# Predictions of a model fitted to DFT for real and hypothetical materials (not simulated directly)

Calculations on a film of crystalline AgAl on a-ZrO2 with ML-r2SCAN meta-GGA (remark: a learned potential made the glass; this method failed a lab check) yield an effective work function of 3.64 eV. With ML-r2SCAN meta-GGA, we obtain for a film of Pd3Ga on a-Al2O3, interfacial oxygen 4.5 nm⁻² (remark: a learned potential made the glass; this method failed a lab check) an effective work function of 5.87 eV. Calculations on a film of crystalline Ir on a-HfSiO4 with ML-r2SCAN meta-GGA (remark: a learned potential made the glass; this method failed a lab check) yield an effective work function of 5.41 eV. Calculations on a film of crystalline Ag3YN4 on a-ZrO2 with ML-r2SCAN meta-GGA (remark: a learned potential made the glass; this method failed a lab check) yield an effective work function of 3.99 eV. Calculations on a film of V3Cr on a-Al2O3 with ML-r2SCAN meta-GGA (remark: a learned potential made the glass; this method failed a lab check) yield an effective work function of 3.86 eV. Calculations on crystalline WZrC2 on amorphous ZrO2 with 7 O/nm² between them with ML-r2SCAN meta-GGA (remark: a learned potential made the glass; this method failed a lab check) yield an effective work function of 3.91 eV. With ML-r2SCAN meta-GGA, we obtain for Pb3Nb on amorphous Al2O3 (remark: a learned potential made the glass; this method failed a lab check) an effective work function of 4.14 eV. Calculations on largely disordered Au3Sr on amorphous ZrO2 with 2 O/nm² between them with ML-r2SCAN meta-GGA (remark: a learned potential made the glass; this method failed a lab check) yield an effective work function of 4.38 eV. Calculations on crystalline Ta3Be on amorphous HfO2 with ML-r2SCAN meta-GGA (remark: a learned potential made the glass; this method failed a lab check) yield an effective work function of 3.73 eV. Calculations on a film of crystalline WZrC2 on a-SiO2 with ML-r2SCAN meta-GGA (remark: a learned potential made the glass; this method failed a lab check) yield an effective work function of 3.90 eV. Calculations on a film of Ru3Nb on a-HfO2 with ML-r2SCAN meta-GGA (remark: a learned potential made the glass; this method failed a lab check) yield an effective work function of 4.17 eV. With ML-r2SCAN meta-GGA, we obtain for a film of crystalline W3Mo on a-ZrO2, interfacial oxygen 7 nm⁻² (remark: a learned potential made the glass; this method failed a lab check) an effective work function of 4.20 eV. With ML-r2SCAN meta-GGA, we obtain for crystalline RhW on amorphous HfO2 (remark: a learned potential made the glass; this method failed a lab check) an effective work function of 4.34 eV. Calculations on a film of crystalline WYC2 on a-HfSiO4 with ML-r2SCAN meta-GGA (remark: a learned potential made the glass; this method failed a lab check) yield an effective work function of 4.07 eV. Calculations on CaPb on amorphous Al2O3 with 4.5 O/nm² between them with ML-r2SCAN meta-GGA (remark: a learned potential made the glass; this method failed a lab check) yield an effective work function of 3.81 eV. With ML-r2SCAN meta-GGA, we obtain for a film of Cu3Si on a-Al2O3 (remark: a learned potential made the glass; this method failed a lab check) an effective work function of 4.21 eV. Calculations on a film of crystalline Mo3W on a-HfO2 with ML-r2SCAN meta-GGA (remark: a learned potential made the glass; this method failed a lab check) yield an effective work function of 3.93 eV. Calculations on a film of Co3Hf on a-ZrO2 with ML-r2SCAN meta-GGA (remark: a learned potential made the glass; this method failed a lab check) yield an effective work function of 4.02 eV. Calculations on Fe3W on amorphous ZrO2 with 7 O/nm² between them with ML-r2SCAN meta-GGA (remark: a learned potential made the glass; this method failed a lab check) yield an effective work function of 4.67 eV. With ML-r2SCAN meta-GGA, we obtain for a film of PtZn on a-Al2O3 (remark: a learned potential made the glass; this method failed a lab check) an effective work function of 4.33 eV. With ML-r2SCAN meta-GGA, we obtain for crystalline Ti3HfN4 on amorphous Al2O3 (remark: a learned potential made the glass; this method failed a lab check) an effective work function of 3.27 eV. Calculations on a film of PtZr on a-HfO2, interfacial oxygen 2 nm⁻² with ML-r2SCAN meta-GGA (remark: a learned potential made the glass; this method failed a lab check) yield an effective work function of 3.77 eV. With ML-r2SCAN meta-GGA, we obtain for crystalline MoAlC2 on amorphous Al2O3 (remark: a learned potential made the glass; this method failed a lab check) an effective work function of 3.76 eV. Calculations on a film of crystalline HfAuN2 on a-HfO2 with ML-r2SCAN meta-GGA (remark: a learned potential made the glass; this method failed a lab check) yield an effective work function of 4.33 eV. Calculations on a film of crystalline TcTiN2 on a-HfO2, interfacial oxygen 2 nm⁻² with ML-r2SCAN meta-GGA (remark: a learned potential made the glass; this method failed a lab check) yield an effective work function of 4.63 eV. Calculations on a film of BiZr on a-SiO2 with ML-r2SCAN meta-GGA (remark: a learned potential made the glass; this method failed a lab check) yield an effective work function of 4.19 eV. Calculations on a film of Ca3Zr on a-SiO2 with ML-r2SCAN meta-GGA (remark: a learned potential made the glass; this method failed a lab check) yield an effective work function of 3.01 eV. With ML-r2SCAN meta-GGA, we obtain for crystalline Zr3PtN4 on amorphous HfO2 with 2 O/nm² between them (remark: a learned potential made the glass; this method failed a lab check) an effective work function of 4.14 eV. With ML-r2SCAN meta-GGA, we obtain for a film of largely disordered NiTa on a-ZrO2 (remark: a learned potential made the glass; this method failed a lab check) an effective work function of 3.85 eV. With ML-r2SCAN meta-GGA, we obtain for a film of largely disordered Ni3Ti on a-HfO2, interfacial oxygen 7 nm⁻² (remark: a learned potential made the glass; this method failed a lab check) an effective work function of 4.44 eV. With ML-r2SCAN meta-GGA, we obtain for W3Al on amorphous Al2O3 (remark: a learned potential made the glass; this method failed a lab check) an effective work function of 3.87 eV. With ML-r2SCAN meta-GGA, we obtain for a film of NbBe on a-HfO2 (remark: a learned potential made the glass; this method failed a lab check) an effective work function of 3.71 eV.